Surrogate-model predictions for materials that may not exist (not first-principles results).

TaMnCl6 in Fm-3m, (111) face, from the bulk band edges by ML-r2SCAN+U → E_vac − E_CBM 4.73 eV
Lu3Ca3Ge2SbO14 in P321, (0001) surface, from the bulk band edges by ML-HSE → E_vac − E_CBM 1.67 eV
LiBeSb in P63mc, (10-10) surface, from the bulk band edges by ML-HSE → E_vac − E_CBM 2.01 eV
NiO in Cmce, (010) face, from the bulk band edges by ML-HSE → E_vac − E_CBM 1.64 eV